These calculated values have been blurred a little, so none is exact

* tetragonal SrTiO3, manganese hopping between interstitial positions, q=+3, unpaired electrons: 4: approximate r2SCAN three-dimensional migration energy 1.47 eV
* Si, antimony hopping between interstitial positions, q=+1: approximate r2SCAN (remark: In r2SCAN a form with the displaced host atom further from the guest, or the host further rearranged, lies up to 0.3 eV below the lowest compact form) three-dimensional migration energy 0.74 eV
* hexagonal BN, sulfur hopping between interstitial positions, q=0: approximate HSE06 migration barrier within the (0 0 1) plane 0.23 eV
* Rh (space group Fm-3m), Si migration by the vacancy mechanism, fcc, on Rh's site, paired with a vacancy of Rh: approximate r2SCAN three-dimensional migration energy 1.09 eV
* zincblende ZnS, argon hopping between interstitial positions, q=0: approximate HSE06 (remark: The lowest form's or the saddle's largest moves, in the smaller cell and then in HSE06, add up to over 0.8 Å, so HSE06's value is less sure) three-dimensional migration energy 0.47 eV
* bixbyite Sc2O3, phosphorus hopping between interstitial positions, q=+5: approximate r2SCAN (remark: r2SCAN's barrier changed by -0.66 eV from the smaller supercell to the larger, so it may not be converged in the cell's size) three-dimensional migration energy 2.16 eV
* corundum Al2O3, calcium hopping between interstitial positions, q=+2: approximate HSE06 three-dimensional migration energy 3.04 eV
* GaN, sodium hopping between interstitial positions, q=+1: approximate HSE06 E_m along [0 0 1] 2.63 eV
* 3C-SiC, arsenic hopping between interstitial positions, q=+1, unpaired electrons: 2: approximate HSE06 (remark: If the spin changes on the way, to 0 unpaired electrons, the barrier in r2SCAN could be as low as 3.18 eV; If the spin changes on the way, to 0 unpaired electrons, the barrier in HSE06 could be as low as 3.10 eV) three-dimensional migration energy 3.17 eV
* bulk 2H-MoS2, vacancy-mediated nitrogen diffusion on the sulfur sublattice, q=+1: approximate r2SCAN (remark: In r2SCAN, at the highest saddle, a mostly empty level lies below the host's valence edge, so the defect may not quite hold this charge there) migration barrier within the (0 0 1) plane 3.02 eV
* SnO2 (space group P42/mnm), Ti migration by the vacancy mechanism, rutile, on Sn's site, paired with a vacancy of Sn, charge -4: approximate HSE06 E_m along [0 0 1] 3.17 eV
* ZnSe, gallium hopping between interstitial positions, q=+3: approximate HSE06 three-dimensional migration energy 2.05 eV
* Ir (space group Fm-3m), Mg migration by the vacancy mechanism, fcc, on Ir's site, paired with a vacancy of Ir: approximate r2SCAN three-dimensional migration energy 2.51 eV
* WS2 (space group P63/mmc), F migration by the interstitial mechanism, bulk 2H, charge -1: approximate r2SCAN (remark: r2SCAN's barrier changed by -0.12 eV from the smaller supercell to the larger, so it may not be converged in the cell's size) migration barrier within the (0 0 1) plane 1.31 eV
* MgO, vacancy-mediated nitrogen diffusion on the oxygen sublattice, q=-1: approximate r2SCAN three-dimensional migration energy 5.08 eV
* fluorite-type CaF2, silicon hopping between interstitial positions, q=+4: approximate r2SCAN (remark: 8 of the search's elastic bands or relaxations gave no result, which could hide a lower path; r2SCAN's barrier changed by -0.53 eV from the smaller supercell to the larger, so it may not be converged in the cell's size; Not every hop of the path was converged in the final supercell; The lowest form's or the saddle's largest moves, in the smaller cell and then in HSE06, add up to over 0.8 Å, so HSE06's value is less sure) three-dimensional migration energy 1.71 eV